Learned estimates of DFT results for real and hypothetical materials:

MnV₂In₂GaO₁₁ [P3] by ML-HSE06 hybrid DFT → optical dielectric constant 5.07
TiMgF₆ [Fm3̄m] by ML-PBEsol+U → optical dielectric constant 2.18
Gd₅Lu₃O₁₂ [I2₁2₁2₁] by ML-r²SCAN and HSE06 → optical dielectric constant 3.70
Na2CeBr4Cl2 [Aem2] by ML-r²SCAN and r²SCAN+rVV10 → optical dielectric constant 3.58
FrCs₂P₂H₉ [Imma] by ML-r²SCAN and r²SCAN+rVV10 → optical dielectric constant 2.84
Zn₂ScTaO₆ [R3] by ML-r2SCAN meta-GGA → optical dielectric constant 4.68
ordered Sr₀.₅Ca₀.₅CO₃ [Pmc2₁] by ML-HSE06 hybrid DFT → optical dielectric constant 2.60
lanthanum niobate [I4₁22] by ML-r²SCAN+U and HSE06 → optical dielectric constant 3.62
La₄C₃ [I4̄3d] by ML-HSE06 hybrid DFT → optical dielectric constant 13.8
Tl₂RbVF₆ [R3̄m] by ML-r²SCAN+U and HSE06 → optical dielectric constant 2.66
Cd₂ZrO₄ [Pbam] by ML-HSE06 hybrid DFT → optical dielectric constant 4.39
promethium(III) sulfide [Ia3̄] by ML-r2SCAN meta-GGA → optical dielectric constant 5.40